Approximate values from a learned model for real and hypothetical materials (not calculations).

At the ML-HSE06 level, PdBi$_3$LaLi$_2$S$_8$ (P$\bar{1}$, #2) shows a high-frequency dielectric constant of 9.
According to ML-r2SCAN, Sr2La6MgO10F4 (I4/mmm) has a r2SCAN high-frequency relative permittivity of 3.7.
At the ML-HSE06 level, Pt$_2$RbS$_3$ (R$\bar{3}$m, #166) shows a high-frequency dielectric constant of 6.5.
According to ML-HSE06, Ra2CoTeO6 (P21/c) has a high-frequency dielectric constant of 4.0.
According to ML-HSE06, YLiCs$_2$F$_6$ (C2, #5) has a high-frequency dielectric constant of 2.1.
At the ML-HSE06 level, AlLiTe$_2$ (R$\bar{3}$m, #166) shows a high-frequency dielectric constant of 8.
According to ML-HSE06+D3, Ba3Si2Po8W (P-1) has a high-frequency dielectric constant of 11.
At the ML-HSE06 level, La$_3$VO$_8$H$_3$ (P2$_1$/m, #11) shows a high-frequency dielectric constant of 3.6.
At the ML-r2SCAN level, MgS$_2$O$_7$ (Pa$\bar{3}$, #205) shows a r2SCAN high-frequency relative permittivity of 2.2.
At the ML-r2SCAN level, SrAs$_2$O$_6$ (P2$_1$/c, #14) shows a high-frequency dielectric constant of 3.3.
At the ML-HSE06 level, AcGaS3 (P63cm) shows a high-frequency dielectric constant of 5.2.
According to ML-r²SCAN+U and HSE06, VAl$_2$Cl$_8$ (C2/c, #15) has a high-frequency dielectric constant of 2.7.
At the ML-HSE06 level, CrNaO$_2$ (R$\bar{3}$m, #166) shows a high-frequency dielectric constant of 3.8.
At the ML-r2SCAN level, Ba2Ag8S7 (Pmn21) shows a r2SCAN high-frequency relative permittivity of 7.5.
At the ML-HSE06 level, InYSrO$_3$ (Cmcm, #63) shows a high-frequency dielectric constant of 4.7.
At the ML-HSE06 level, Cu$_2$TlH$_3$P$_2$O$_8$F$_2$ (C2/m, #12) shows a high-frequency dielectric constant of 2.8.
At the ML-r2SCAN level, FeMgLaSrO$_6$ (P2$_1$/m, #11) shows a r2SCAN high-frequency relative permittivity of 6.4.
At the ML-HSE06 level, BaMg3MnP2RuO12 (R-3c) shows a high-frequency dielectric constant of 3.3.
According to ML-HSE06, Pt$_2$PdCaO$_6$ (Cmmm, #65) has a high-frequency dielectric constant of 7.0.
At the ML-HSE06 level, C$_{16}$H$_{16}$NOP (P2$_1$, #4) shows a high-frequency dielectric constant of 2.8.
According to ML-r2SCAN, RuCa$_2$K$_3$O$_6$ (C2/m, #12) has a r2SCAN high-frequency relative permittivity of 4.1.
According to ML-r2SCAN, VK$_2$O$_2$S (Cmcm, #63) has a r2SCAN high-frequency relative permittivity of 3.6.
At the ML-r2SCAN level, HgZnS2 (Pmc21) shows a high-frequency dielectric constant of 6.9.
At the ML-r2SCAN level, monoclinic Bi$_8$Ga$_{14}$WVO$_{36}$ (P2, monoclinic) shows a r2SCAN high-frequency relative permittivity of 4.9.